Estimates from a network trained on simulations for possibly hypothetical materials

ML-r2SCAN shifted to the HSE06 gap predicts that Ca2 F6 Pd1 in P3 has an ordinary index n_o at 589 nm (E ⊥ c) of 1.59.